# Approximate values from a learned model for materials that may not exist

* orthorhombic LiAc$_{2}$InS$_{5}$ in Cmc2$_{1}$: ML-HSE06 with spin-orbit coupling where it matters, averaged at 300 K, over all directions average hole effective mass (HSE06) 1.15 m₀
* suzukiite (BaVSi$_{2}$O$_{7}$): ML-r²SCAN+U hole effective mass 24.1 m₀
* monoclinic K$_{2}$Mn$_{3}$Cl$_{8}$ in C2/m: ML-r²SCAN+U hole effective mass 11.1 m₀
* monoclinic GeNbO$_{4}$ in Pc: ML-DFT-r2SCAN hole effective mass 2.48 m₀
* triclinic Mg$_{5}$Al$_{2}$As$_{6}$ in P1: ML-DFT-r2SCAN hole effective mass 0.71 m₀
* orthorhombic SrRuO$_{3}$(O$_{2}$) in Cmce: ML-DFT-r2SCAN hole effective mass 4.4 m₀
* monoclinic MgHfS$_{3}$ in C2/m: ML-DFT-r2SCAN hole effective mass 0.88 m₀
* monoclinic NaK$_{2}$Rh$_{3}$O$_{6}$ in C2/m: ML-DFT-r2SCAN hole effective mass 7.6 m₀